Estimates for ideal, clean interfaces

At the ML-predicted r2SCAN+rVV10 level, P-3m1 Ag2F (01-11)/Fm-3m PtSn2 (110) shows a work of separation (WoS) of 1.31 J m⁻².
At the ML-predicted r2SCAN+rVV10 level, Pm-3m NdB6 (111)/P-3m1 SnSe2 (0001) (remark: this method failed a lab check: work of separation) shows a work of separation (WoS) of 0.65 J m⁻².
According to ML-predicted r2SCAN+rVV10, C2/m TaSb2 (001)/Pmmn Cu3Al (100) has a work of separation (WoS) of 2.79 J m⁻².
According to ML-predicted r2SCAN+rVV10, Cmcm Fe3Al2Si4(010) on P-3m1 TiTe2(0001) has a work of separation (WoS) of 1.12 J m⁻².
At the ML-predicted r2SCAN+rVV10 level, P6_3/mmc AuSn (0001)/I4/mmm NbGa3 (001) shows a work of separation (WoS) of 2.28 J m⁻².
At the ML-predicted r2SCAN+rVV10 level, P6_3/mcm Zr5Si3 (10-10)/P-4m2 AlInP2 (100) [zincblende (110)] (remark: this method failed a lab check: work of separation) shows a work of separation (WoS) of 2.57 J m⁻².
According to ML-predicted r2SCAN+rVV10, NaTaO3 (001) covered by Fe (110) (remark: this method failed a lab check: a work of adhesion's change between two substrates) has an interfacial cleavage energy of 1.45 J m⁻².
According to ML-predicted r2SCAN+rVV10, R-3m Ti5Al2C3 (0001)/I4/mcm TlInSe2 (100) (remark: this method failed a lab check: work of separation) has a work of separation (WoS) of 2.32 J m⁻².
At the ML-predicted r2SCAN+rVV10 level, P4_2/mmc PtS (001)/Pm-3m BaSnO3 (110) shows a work of separation (WoS) of 0.97 J m⁻².
According to ML-predicted r2SCAN+rVV10, R-3m Bi (0001)/I4/mcm CuAl2 (101) has a work of separation (WoS) of 0.76 J m⁻².
According to ML-predicted r2SCAN+rVV10, Fm-3m Rb2TeCl6 (110)/Ama2 Sr2SnS4 (100) has a work of separation (WoS) of 0.24 J m⁻².
At the ML-predicted r2SCAN+rVV10 level, P6_3/m Si3N4 (10-10)/R-3m La2GeI2 (0001) shows a work of separation (WoS) of 0.28 J m⁻².
According to ML-predicted r2SCAN+rVV10, Im-3m Cs(110) on I-42d CuInS2(101) (remark: this method failed a lab check: work of separation) has a work of separation (WoS) of 1.11 J m⁻².
According to ML-predicted r2SCAN+rVV10, F-43m TaRuSb (110)/Pnnm PtO2 (010) has a work of separation (WoS) of 4.3 J m⁻².
At the ML-predicted r2SCAN+rVV10 level, R-3m MoB2(10-11) on Cmcm Fe3Al2Si4(021) shows a work of separation (WoS) of 4.4 J m⁻².
At the ML-predicted r2SCAN+rVV10 level, Ibam Ti6Ge5 (010)/Pm-3m CuAu3 (100) shows a work of separation (WoS) of 3.12 J m⁻².
According to ML-predicted r2SCAN+rVV10, I-4 Zr3Te (100)/Pbam PbZrO3 (001) (remark: this method failed a lab check: work of separation) has a work of separation (WoS) of 2.19 J m⁻².
According to ML-predicted r2SCAN+rVV10, Fm-3m YH2 (110)/Cmcm NiB (111) has a work of separation (WoS) of 2.25 J m⁻².
At the ML-predicted r2SCAN+rVV10 level, P6_3/mmc La (0001)/P-3m1 Sc2C (01-11) shows a work of separation (WoS) of 1.82 J m⁻².
According to ML-predicted r2SCAN+rVV10, I4_1md TaP (103)/P6_3/mmc Ru (0001) has a work of separation (WoS) of 4.04 J m⁻².
According to ML-predicted r2SCAN+rVV10, Im-3m Mo (110)/I4/mcm Pt3Ge (112) has a work of separation (WoS) of 4.62 J m⁻².
According to ML-predicted r2SCAN+rVV10, Pnma CuSbS2(001) on Cmcm BaCu4S3(011) has a work of separation (WoS) of 0.71 J m⁻².
According to ML-predicted r2SCAN+rVV10, P4_2/mnm IrO2 (110)/I4/m Zr5Te4 (110) has a work of separation (WoS) of 2.58 J m⁻².
At the ML-predicted r2SCAN+rVV10 level, Pm-3m VRh3 (100)/Pnma SrNbO3 (101) shows a work of separation (WoS) of 2.8 J m⁻².